Machine-learning estimates, not calculations

La(111)/PbO(001) (litharge structure) stack by surrogate r²SCAN+rVV10 (remark: this method failed a lab check: a work of adhesion's change between two substrates) => interfacial work of separation 0.62 J/m²
Hf2Te(001)/Ir3Si(001) junction by surrogate r²SCAN+rVV10 => interfacial work of separation 2.92 J/m²
RuO2(100)/cubic CsPbBr3(110) junction by surrogate r²SCAN+rVV10 (remark: this method failed a lab check: work of separation) => interfacial work of separation 0.55 J/m²
Fm-3m Pt(110) on Pnma Sb2Se3(101) by surrogate r²SCAN+rVV10 (remark: this method failed a lab check: work of separation) => interfacial work of separation 2.27 J/m²
Pnma BaI2(001) on R-3m CuGaO2(11-20) by surrogate r²SCAN+rVV10 => interfacial work of separation 0.52 J/m²
TlCl(100)/Ta3N5(110) junction by surrogate r²SCAN+rVV10 => interfacial work of separation 0.48 J/m²
PdTe(10-10)/monoclinic Ga2O3(100) junction by surrogate r²SCAN+rVV10 (remark: this method failed a lab check: work of separation) => interfacial work of separation 0.33 J/m²
Ti2AlN(0001)/LuPd(110) junction by surrogate r²SCAN+rVV10 => interfacial work of separation 3.33 J/m²
YZn(110)/Ir2Si(100) junction by surrogate r²SCAN+rVV10 => interfacial work of separation 4.34 J/m²
Ir4Si5(10-1)/Cr3Si(111) junction by surrogate r²SCAN+rVV10 => interfacial work of separation 4.13 J/m²
Ti3AlN(100)/GaP(110) junction by surrogate r²SCAN+rVV10 (remark: this method failed a lab check: work of separation) => interfacial work of separation 1.75 J/m²
CoGa3(111)/BaI2(001) junction by surrogate r²SCAN+rVV10 (remark: this method failed a lab check: work of separation) => interfacial work of separation 0.5 J/m²